| Formula | Symmetry | Case | Method | Remark | (0/1+) charge transition level above the VBM [eV] |
|---|---|---|---|---|---|
| chalcopyrite InGaSb2 | - | Ga(i) | ML-HSE06 | further charges may be stable | 0.6 |
| Ge4TeS3 | R3m, #160 | Cl(S) | ML-HSE06 | further charges may be stable | 0.5 |
| Cd2Si2AsP3 | C2, #5 | Ce(Cd) | ML-r2SCAN with HSE06 band edges | further charges may be stable | 1.8 |
| Sr2Mg3F10 | C2/m, #12 | V(F) | ML-DD-RSH-CAM | further charges may be stable | 9.0 |
| Al2Sn3Sb12Os3Ru3 | P-1, #2 | Sn(Al) | ML-DD-RSH-CAM | further charges may be stable | 0.7 |
| InSb | F-43m, #216 | Zr(In) | ML-DD-RSH-CAM | further charges may be stable | 0.4 |
| La2Lu2W3O15 | Pc, #7 | N(O) | ML-HSE06 | further charges may be stable | 1.8 |
| SrGa2O4 | Fd-3m, #227 | H(i) | ML-DD-RSH-CAM | further charges may be stable | 5.4 |
| Tb2Sc2Ge5O17 | Pc, #7 | N(O) | ML-DD-RSH-CAM | further charges may be stable; 4f levels left out | 2.5 |
| BaBi2O4 | C2/m | Y on Ba's site | ML-HSE06 | further charges may be stable | 3.7 |
| AgIn2AsS2 | I-4m2, #119 | Zr(In) | ML-DD-RSH-CAM | further charges may be stable | 1.0 |
| InGaAs2 | R3m, #160 | Si(Ga) | ML-r2SCAN with HSE06 band edges | further charges may be stable | 0.5 |
| TbGaN2 | I-42d, #122 | N(Ga) | ML-HSE06 | further charges may be stable; 4f levels left out | 1.6 |
| Na4SiO4 | P-1, #2 | F(O) | ML-r2SCAN with HSE06 band edges | further charges may be stable | 4.5 |
| GaS | P63/mmc | N on S's site | ML-HSE06 | further charges may be stable | 0.1 |
| Lu2Ti2O7 | C2/m, #12 | Ti(i) | ML-HSE06 | further charges may be stable | 4.7 |